Output of a DFT surrogate for known or invented materials (not first-principles results)

According to ML-r²SCAN+rVV10, the pyrite-type PtAs2(100)/orthorhombic SrCO3(100) interface (remark: this method failed a lab check) has a separation work of 0.49 J/m². At the ML-r²SCAN+rVV10 level, bilayer MnI2 (remark: this method failed a lab check) shows an interfacial work of separation of 0.198 J/m². According to ML-r²SCAN, Ca1 Mg4 Zn2 in P-6m2, No. 187 has an elastic shear modulus of 19.7 GPa. According to ML-HSE, the point defect Gd_Na in C8H6N3NaO2 in C2/c, No. 15 (remark: further charges may be stable; 4f levels left out) has an E(0/-) - E_VBM of 4.11 eV. According to ML-r²SCAN+rVV10, amorphous Ni57Hf25Y18 oxide (remark: a learned potential made the glass) has a dens. of 6.98 g cm⁻³. According to ML-r²SCAN+rVV10, monolayer Sb2Te3 on Sb(01-12) has an unrelaxed separation energy per unit area of 0.37 J/m². According to ML-HSE06 + spin-orbit coupling, an AlP/In0.125Ga0.875As0.25P0.75 heterostructure on GaAs0.5P0.5(110) (remark: this method failed a lab check) has a conduction band offset of the second layer with respect to the first layer of 0.56 eV. At the ML-r²SCAN level, Ac1 Co5 Pt2 (121) in Immm, No. 71 shows an electron work function of 3.93 eV. According to ML-r²SCAN, Te4 Zn1 in I4/m, No. 87 has a bulk modulus B of 29.5 GPa. According to ML-r²SCAN on a learned potential's paths, Sr vacancy (V_Sr) diffusion in Cu2 F18 Rb3 Rh3 Sr1 in Imma, No. 74 (ion charge: 2, path: the easiest) has a migration energy ΔE_m of 1.91 eV. According to ML-r²SCAN, amorphous Si0.58Al0.42O0.93N0.57 (remark: a learned potential made the glass) has an estimated gap with tail states of 3.52 eV. According to ML-r²SCAN+rVV10, the tetragonal TiAl3(001)/tetragonal Hf3Te2(001) interface (remark: this method failed a lab check) has a separation work of 1.09 J/m².